Estimated by a model fitted to DFT

We ran ML-predicted r2SCAN+rVV10 on the Pt(111)/TaN-terminated TaN(0001) (ε-TaN structure) interface (remark: this method has passed no lab check, and failed one on pairs that react) and found that its W_sep is 2.58 J m-2.

We ran ML-predicted r2SCAN+rVV10 on cubic YB6(111) on marcasite-type CuSe2(010) and found that its W_sep is 0.96 J m-2.

We ran ML-predicted r2SCAN+rVV10 on cubic AgBr(100) on hexagonal SrAs(10-10) and found that its W_sep is 1.31 J m-2.

When rhombohedral BaTiO3(11-20) on orthorhombic Sb2S3(100) is calculated with ML-predicted r2SCAN+rVV10, the W_sep is 0.55 J m-2.

When cubic InAs(110) on orthorhombic LaCrO3(100) is calculated with ML-predicted r2SCAN+rVV10, the W_sep is 1.01 J m-2.

When cubic LuPd(110) on hexagonal NbSi2(10-10) is calculated with ML-predicted r2SCAN+rVV10, the W_sep is 3.26 J m-2.

When Cmcm ZrSi2(021) on Pnma SrTa2O6(100) is calculated with ML-predicted r2SCAN+rVV10 (remark: this method failed a lab check: work of separation), the W_sep is 0.88 J m-2.

When cubic ZrB12(110) on tetragonal ZnP2(001) is calculated with ML-predicted r2SCAN+rVV10 (remark: this method failed a lab check: work of separation), the W_sep is 1.82 J m-2.

We ran ML-predicted r2SCAN+rVV10 on P4/nmm Ba2OTe(001) on I-42m Zr3GeO8(001) and found that its W_sep is 0.65 J m-2.

When Pm-3m SrHg(110) on P43212 SiO2(101) is calculated with ML-predicted r2SCAN+rVV10 (remark: this method failed a lab check: work of separation), the W_sep is 2.49 J m-2.

We ran ML-predicted r2SCAN+rVV10 on MoSi2-type TaNi2(112) on delafossite PtCoO2(11-20) and found that its W_sep is 4.38 J m-2.

When CsCl-type LiTl(111) on hexagonal Ru(10-11) is calculated with ML-predicted r2SCAN+rVV10, the W_sep is 2.74 J m-2.